Rough figures, taken from calculations and perturbed at random.

At the approximate DFT-HSE06 level, the Eb for Fermi level at the conduction band minimum (positive = bound) for the Al_Si–Hf_Si pair in beta-Si₃N₄ (remark: some electrons of Al_Si–Hf_Si(-3) may be the host's own; some electrons of Hf_Si(-2) may be the host's own) is about -0.9 eV.
Modelling the Mg_Al–Mg_Al pair in theta-Al₂O₃ (#12) with approximate DFT-HSE06, one finds that the Eb for Fermi level at the valence band maximum (positive = bound) is -0.10 eV.
What does approximate DFT-HSE06 give for the Eb for (Zn_Ga–Hᵢ)⁰ formed from Zn_Ga⁻¹ + Hᵢ⁺¹ (positive = bound) of the Zn_Ga–Hᵢ pair in wurtzite GaN (#186)? about 1.5 eV.
Checked the approximate DFT-HSE06 Eb for Fermi level in the middle of the gap (positive = bound) for Cl on O's site next to a vacancy of Zn in wurtzite ZnO (P63mc) and got 2.03 eV.
Approximate DFT-HSE06 Eb for (Al_Ti–Mg_Ti)⁺¹ formed from Al_Ti⁺¹ + Mg_Ti⁰ (positive = bound) for the Al_Ti–Mg_Ti pair in rutile TiO₂ (remark: sensitive to the host's soft mode; the host may rearrange around Al_Ti–Mg_Ti(+1)): about 0.92 eV.
If approximate DFT-HSE06 is used for the Hf_Si–V_N pair in β-Si₃N₄ (#176), the resulting Eb for Fermi level at the valence band maximum (positive = bound) is 1.26 eV.
Based on approximate DFT-HSE06, the Eb for Fermi level at the host's own trapped hole's level (positive = bound) for the Cl_O–Zn_Ga pair in monoclinic Ga₂O₃ is estimated at 0.3 eV.
Property: Eb for (Al_Si–Al_Si)⁰ formed from Al_Si⁰ + Al_Si⁰ (positive = bound); system: the Al_Si–Al_Si pair in sinoite (Si₂N₂O); approximate PBE0 value: about 0.18 eV.
Approximate DFT-r2SCAN | Sn on Si's site next to interstitial Na in α-quartz SiO2 (P3221) (remark: the host may rearrange around Sn_Si–Na_i(-1); the host may rearrange around Na_i(-1)) | Eb for (Sn_Si–Naᵢ)⁻¹ formed from Sn_Si⁰ + Naᵢ⁻¹ (positive = bound) | 3.87 eV
For the Eb for (Mn_Ga–V_N)⁺² formed from Mn_Ga⁺¹ + V_N⁺¹ (positive = bound) of the Mn_Ga–V_N pair in wurtzite GaN, approximate DFT-r2SCAN yields -0.2 eV.
If approximate PBE0 is used for C on O's site next to interstitial Cu in α-quartz SiO2 (P3221), the resulting Eb for (C_O–Cuᵢ)⁺¹ formed from C_O⁰ + Cuᵢ⁺¹ (positive = bound) is 0.8 eV.
Note on the Al_Y–Ge_Y pair in cubic Y₂O₃: Eb for (Al_Y–Ge_Y)⁻¹ formed from Al_Y⁰ + Ge_Y⁻¹ (positive = bound) with approximate PBE0 is 0.4 eV.
Going by approximate PBE0, the Eb for (Ti_Hf–Y_Hf)⁻¹ formed from Ti_Hf⁰ + Y_Hf⁻¹ (positive = bound) for the Ti_Hf–Y_Hf pair in m-HfO₂ should be 0.39 eV.
Note on the Ge_Al–Zr_Al pair in wurtzite AlN: Eb for (Ge_Al–Zr_Al)⁺² formed from Ge_Al⁺¹ + Zr_Al⁺¹ (positive = bound) with approximate DFT-HSE06 is about -0.6 eV.
With approximate DFT-HSE06, the Eb for Fermi level at the conduction band minimum (positive = bound) for the F_O–Oᵢ pair in hexagonal La₂O₃ (remark: the host may rearrange around F_O–O_i(-3)) is 0.8 eV.
Estimated Eb for (Al_Si–Fᵢ)⁻² formed from Al_Si⁻¹ + Fᵢ⁻¹ (positive = bound) for the Al_Si–Fᵢ pair in quartz (SiO₂) (#154) (remark: Al_Si–F_i can rearrange into a lower defect; F_i can rearrange into a lower defect) (approximate DFT-HSE06): -0.71 eV.
